Estimated by a model fitted to DFT

At the surrogate r2SCAN+rVV10 level, a P63/mmc K3Sb(0001)/P-3m1 CaZn2P2(0001) junction shows a work of separation W_sep of 0.48 J/m^2.
According to surrogate r2SCAN+rVV10, a Pm-3m TmTl(110)/F-43m HfPdSn(100) junction (remark: this method failed a lab check: work of separation) has a work of separation W_sep of 2.24 J/m^2.